At the ML-HSE06 level, Br1 Se1 Y1 (Pmmn, #59) shows a predicted Eg^dir of 3.27 eV.

According to ML-r2SCAN, As1 Nb3 O9 (Cc, #9) has a predicted Eg^dir of 2.86 eV.

According to ML-r²SCANh, Cu2HgF6 (C2/m) has a predicted Eg^dir of 3.23 eV.

At the ML-PBEsol level, NaBa4Mg2Ti2B6O18Cl3 (P42nm) shows a predicted Eg^dir of 2.90 eV.

According to ML-r²SCAN+rVV10, Dy2 Hf2 O5 Te2 (I4/mmm, #139) (remark: 4f levels left out) has a predicted Eg^dir of 1.57 eV.

According to ML-HSE06, Zn2Cd3TeS4 (P21) has a predicted Eg^dir of 1.86 eV.

At the ML-HSE06 level, Cs2 F5 K1 O1 Zr1 (I4mm, #107) shows a predicted Eg^dir of 6.62 eV.

According to ML-HSE06, Br4 Cs1 K1 Zn1 (P2_1/m, #11) has a predicted Eg^dir of 5.05 eV.